* HfTiSbP (space group P-3m1), P and Ti on each other's sites, charge: 0: ML-r²SCAN+rVV10 ΔE for site exchange of a nearby atom pair 5.73 eV
* rhombohedral HoRbSe₂ (space group R3̄m): ML-r²SCAN+rVV10 valence-band hole effective mass 0.68 m₀
* trigonal P₆Rh₂Ru₅ (space group P3̄m1), (0001) slab: ML-RPBE specific surface energy 1.08 J/m^2
* a-Ge–As–Sb–S (18 at.% Ge, 8 at.% As, 11 at.% Sb and 63 at.% S): ML-r²SCAN+rVV10 (remark: a learned potential made the glass) modulus of elasticity in tension 16.2 GPa
* rhombohedral Al₄C₆Hf₃ (space group R3̄m): ML-r2SCAN meta-GGA estimated VBM–CBM gap 0.00 eV
* rhombohedral CdInPS (space group R3m), nitrogen replacing phosphorus: ML-r²SCAN+rVV10 with HSE06 band edges (remark: further charges may be stable) (-/0) acceptor level above the valence band 1.81 eV
* a-Si-Mg-O-N (cation ratio Si:Mg = 91:9, N/(N+O) = 0.1): an ML model of a learned potential volumetric mass density 2.35 g/cm^3
* rhombohedral Cs₂LiNp₃O₁₂ (space group R3̄m): ML-r2SCAN meta-GGA ΔE_f -2.60 eV/atom
* monoclinic C₃₁Si₃₃ (space group Pm), carbon-on-silicon antisite defect: ML-HSE06 hybrid DFT (remark: further charges may be stable) (-/0) acceptor level above the valence band 2.05 eV
* orthorhombic CdCu₂GeS₄ (space group Pmn2₁), cobalt replacing copper: ML-r²SCAN with HSE06 band edges (remark: further charges may be stable) (0/+) donor level above the valence band 1.12 eV
* orthorhombic O₇Si₂SrTi (space group Cmcm), pair of Si_Ti and Ti_Si antisite defects, charge: 0: ML-r2SCAN meta-GGA ΔE for site exchange of a nearby atom pair 2.49 eV
* cubic AsB₃O₆ (space group P2₁3): ML-HSE06 hybrid DFT optical permittivity ε_opt 2.36
* tetragonal Cl₅PbTl₃ (space group P4₁): ML-r²SCAN+rVV10 electron band mass 1.03 m₀
* triclinic AuF₂P₆S₂ (space group P1̄): ML-r²SCAN+rVV10 electron band mass 1.44 m₀
* I-42d CuPN2(110) on Pnma TcP3(100): ML-r²SCAN+rVV10 with HSE06 band edges ΔE_v (CuPN₂ relative to TcP₃) -0.60 eV
* triclinic FeO₂₀PbSb₄Sr₆ (space group P1̄): ML-r²SCANh ΔE_f -2.21 eV/atom
* amorphous silicon tantalum titanium oxide (Ta/(Si+Ta+Ti) = 0.11, Ti/(Si+Ta+Ti) = 0.07): ML-r2SCAN meta-GGA (remark: a learned potential made the glass) formation energy -2.94 eV/atom
* orthorhombic Al₃Ga₂Ge₁₀P₅ (space group Pmm2), gallium-on-phosphorus antisite defect, at the allowed chemical potentials that minimize its formation energy: ML-r²SCAN+rVV10 with HSE06 band edges (remark: further charges may be stable) defect formation energy at mid-gap 0.88 eV
* monoclinic AlAu₂Ba₂ (space group C2/m): ML-r2SCAN meta-GGA shear modulus G 10.6 GPa
* ZnTe(001)–Er interface: ML-r2SCAN meta-GGA specific interfacial energy -1.86 J/m^2
* Y(101̄0)–ML GaTe interface: ML-r²SCAN+rVV10 with HSE06 band edges (remark: this method failed a lab check) electron barrier height 1.23 eV
* amorphous As74Ta26 oxynitride with 28% N: ML-r2SCAN meta-GGA (remark: a learned potential made the glass) formation energy -1.70 eV/atom
* trigonal Ca₂Co₂InNi₁₀Y₂ (space group P3̄m1): ML-r2SCAN meta-GGA estimated VBM–CBM gap 0.00 eV
* Ga2V4S7 (space group R3m), (11-20) surface, from the bulk band edges: ML-HSE06 hybrid DFT IP 5.14 eV